Machine-learning estimates for real and hypothetical materials (not calculations).

* amorphous B0.53La0.26Si0.14Zr0.07O1.128N0.318: ML-r2SCAN+rVV10 (remark: a learned potential made the glass) Young's modulus of elasticity 74 GPa
* BaSe(100) covered by Mg(10-10): ML-r2SCAN+rVV10 with HSE06 band edges (remark: this method failed a lab check) barrier height ΦBn 0.37 eV
* Cu deposited on amorphous ZrO2: ML-DFT-r2SCAN (remark: a learned potential made the glass; this method failed a lab check) effective work function 4.08 eV
* YB12/diamond(110) Schottky contact: ML-DFT-r2SCAN interfacial energy γ 3.53 J/m²
* film of TaN(10-10) [P-6m2] on Mg2Sn(111): ML-r2SCAN+rVV10 (remark: this method failed a lab check) interfacial work of separation 1.01 J/m²
* Ga5Co3Tc2 in P63/mmc: ML-DFT-r2SCAN room-temperature resistivity 72 micro-ohm cm
* Hf2MoGe2 in P4/mbm: ML-DFT-r2SCAN unscreened plasma frequency 2.39 eV
* amorphous In25Si22Se53 (at.%): ML-r2SCAN with HSE06's shift (remark: a learned potential made the glass; this method failed a lab check) estimated Tauc optical gap 1.31 eV